{"compound": "MnZrS3O12", "space_group": "R3c, No. 161", "method": "ML-r²SCAN+U", "bulk over shear modulus": 2.76}
{"compound": "Ru2ZnSi", "space_group": "Cmcm", "method": "ML-r2SCAN meta-GGA", "bulk over shear modulus": 2.34}
{"compound": "P14H14In2Na2O5", "space_group": "Pc", "method": "ML-r²SCAN+rVV10", "bulk over shear modulus": 1.96}
{"compound": "MgZn4S5", "space_group": "I-4m2, No. 119", "method": "ML-r2SCAN meta-GGA", "bulk over shear modulus": 2.35}
{"compound": "Sn2Na6O5", "space_group": "C222, No. 21", "method": "ML-r2SCAN meta-GGA", "bulk over shear modulus": 1.69}
{"compound": "Ca3Ir3In", "space_group": "Cmcm", "method": "ML-r2SCAN meta-GGA", "bulk over shear modulus": 2.50}
{"compound": "ZnCu2Si", "space_group": "R3m, No. 160", "method": "ML-r2SCAN meta-GGA", "bulk over shear modulus": 3.30}
{"compound": "NbZr2CaO8", "space_group": "Cmmm, No. 65", "method": "ML-r2SCAN meta-GGA", "bulk over shear modulus": 2.41}
{"compound": "Yb4C4Ba5", "space_group": "C2/m", "method": "ML-r²SCAN+rVV10", "bulk over shear modulus": 2.24}
{"compound": "InCa3", "space_group": "Fm-3m, No. 225", "method": "ML-r2SCAN meta-GGA", "bulk over shear modulus": 1.64}
{"compound": "Al2NiCu4Sc", "space_group": "P4/mmm, No. 123", "method": "ML-r2SCAN meta-GGA", "bulk over shear modulus": 2.58}
{"compound": "zirconium(IV) oxynitrate", "space_group": "P-1, No. 2", "method": "ML-r²SCAN+U", "bulk over shear modulus": 1.91}
{"compound": "BaAu3Zn2", "space_group": "P6/mmm", "method": "ML-r2SCAN meta-GGA", "bulk over shear modulus": 3.66}
{"compound": "C6H12O4S", "space_group": "P21", "method": "ML-r²SCAN+rVV10", "bulk over shear modulus": 1.90}
{"compound": "ZnCuLa", "space_group": "P-62m, No. 189", "method": "ML-r2SCAN meta-GGA", "bulk over shear modulus": 3.18}
{"compound": "RuLaPO", "space_group": "P4/nmm, No. 129", "method": "ML-r2SCAN meta-GGA", "bulk over shear modulus": 2.01}
{"compound": "NbMnAsO", "space_group": "P4/nmm, No. 129", "method": "ML-r²SCAN+rVV10", "bulk over shear modulus": 2.53}
{"compound": "ZnMg4Ba", "space_group": "Pmma, No. 51", "method": "ML-r2SCAN meta-GGA", "bulk over shear modulus": 1.79}
{"compound": "La7Ca2", "space_group": "P-31m, No. 162", "method": "ML-r2SCAN meta-GGA", "bulk over shear modulus": 1.55}
{"compound": "TaNbVCo", "space_group": "F-43m", "method": "ML-r2SCAN meta-GGA", "bulk over shear modulus": 2.39}
{"compound": "Pb3Ba9N2", "space_group": "P-3m1, No. 164", "method": "ML-r2SCAN meta-GGA", "bulk over shear modulus": 1.50}
{"compound": "SnMgSi3O9", "space_group": "P-6c2, No. 188", "method": "ML-r2SCAN meta-GGA", "bulk over shear modulus": 2.10}
{"compound": "Al2Mg6Ba", "space_group": "P4/mmm, No. 123", "method": "ML-r2SCAN meta-GGA", "bulk over shear modulus": 1.49}
{"compound": "Zn3Pd", "space_group": "I4/mmm, No. 139", "method": "ML-r2SCAN meta-GGA", "bulk over shear modulus": 3.07}
{"compound": "GaSc3O4", "space_group": "P-3, No. 147", "method": "ML-r2SCAN meta-GGA", "bulk over shear modulus": 1.97}
{"compound": "Hg2SbAsO7", "space_group": "Cmmm, No. 65", "method": "ML-r²SCAN+rVV10", "bulk over shear modulus": 2.76}
{"compound": "MoInAg6O8", "space_group": "F-43m, No. 216", "method": "ML-r2SCAN meta-GGA", "bulk over shear modulus": 7.46}
{"compound": "Mn4TaTi", "space_group": "R3m, No. 160", "method": "ML-r2SCAN meta-GGA", "bulk over shear modulus": 1.024}
{"compound": "AlFeTiEr", "space_group": "P4mm, No. 99", "method": "ML-r2SCAN meta-GGA", "bulk over shear modulus": 1.93}
{"compound": "HfY6Al6", "space_group": "Immm", "method": "ML-r2SCAN meta-GGA", "bulk over shear modulus": 1.50}
{"compound": "CrMn2V2", "space_group": "C2/m, No. 12", "method": "ML-r2SCAN meta-GGA", "bulk over shear modulus": 1.218}
{"compound": "Na2KBS3", "space_group": "R3m, No. 160", "method": "ML-r2SCAN meta-GGA", "bulk over shear modulus": 2.38}